Rough figures, taken from calculations and perturbed at random

Calculations on the (C_O–Cuᵢ) defect complex in monoclinic HfO₂ with approximate hybrid DFT (HSE06) (remark: a level of C_O–Cu_i may be missing) yield a binding energy E_b (C_O²⁻ + Cuᵢ⁺ → (C_O–Cuᵢ)⁻, energy released on pairing) of 1.46 eV.